Rough figures, taken from calculations and perturbed at random

approximate HSE06 gives Y at an Al site paired with a H interstitial in wurtzite AlN a binding energy of the pair in charge state +1 of 0.77 eV. approximate HSE06 predicts that Be substituting for Ga next to Be at a site normally held by Ga in beta-Ga2O3 in C2/m (remark: the host may rearrange around Be_Ga–Be_Ga(+1)) has a binding energy (attraction positive) for Be_Ga(0) + Be_Ga(+1) → Be_Ga–Be_Ga(+1) of 0.69 eV. approximate HSE06 predicts that a complex of carbon at an oxygen site and titanium substituting for hafnium in polar orthorhombic HfO2 (remark: the host may rearrange around C_O–Ti_Hf(+4); the host may rearrange around C_O(+4)) has a binding energy (positive if they attract) (C_O(+4) + Ti_Hf(0) → C_O–Ti_Hf(+4)) of 1.68 eV. approximate HSE06 predicts that a complex of one Na atom in place of a host Zn atom and a single Cl atom replacing O at nearest-neighbour separation in wurtzite ZnO (remark: a level of Na_Zn may be missing) has a neutral complex dissociation energy of 2.68 eV. approximate HSE06 predicts that the first-neighbour pair formed by C on the Si sublattice and interstitial Cu in diamond cubic Si in Fd-3m (remark: C_Si–Cu_i(0) is lower with its parts further apart) has a binding energy, neutral complex from neutral partners of -0.03 eV. approximate HSE06 predicts that the nearest-neighbour pair of substitutional Sb on the Ge site and the Sb-on-Ge substitution in diamond-cubic Ge in Fd-3m has a binding energy (positive if they attract) (Sb_Ge(+1) + Sb_Ge(+1) + 2 e⁻ → Sb_Ge–Sb_Ge(0)) of -0.1 eV. approximate HSE06 gives a B atom occupying a Ga site paired with F in place of one N atom in wurtzite GaN in P63mc a pair binding energy (B_Ga(0) + F_N(0) → B_Ga–F_N(0)) of 1.27 eV. approximate HSE06 gives Hf on Si's site next to interstitial Na in α-quartz SiO2 (remark: the host may rearrange around Hf_Si–Na_i(-1); the host may rearrange around Na_i(-1)) a defect-pair binding energy for Hf_Si(0) + Na_i(-1) → Hf_Si–Na_i(-1) of 1.34 eV.